iron tetraboride/indium phosphide (100) Schottky junction
functional: ML-r2SCAN with HSE06 band edges
remark: this method failed a lab check
electron barrier: 0.3 eV

CaIn2SnP4 [I-42m], temperature: 300
functional: ML-r2SCAN+rVV10
mean lattice thermal conductivity with one isotope of each element at 300 K by the Boltzmann equation in r2SCAN: 5 W/(m K)

amorphous Cu79P11Ti10
functional: ML-DFT (r2SCAN)
remark: a learned potential made the glass
density: 7.8 g/cm³

Sc5GeTe4 [I4/m]
functional: ML-r2SCAN+rVV10
bulk modulus: 69 GPa

MgCN2 [R-3m], N vacancy
functional: ML-DD-RSH-CAM
remark: further charges may be stable
transition level above valence band (+1/0): 5.1 eV

MnAlAs2 [I-42d]
functional: ML-DFT (r2SCAN)
mean linear thermal expansion at 300 K: 4 ppm/K

Mg30Cd8ZrO40 [P3]
functional: ML-DFT (r2SCAN)
estimated band gap: 2.7 eV

amorphous W61Sr22Mg17 oxide
functional: ML-r2SCAN+rVV10
remark: a learned potential made the glass
formation energy: -2.6 eV/atom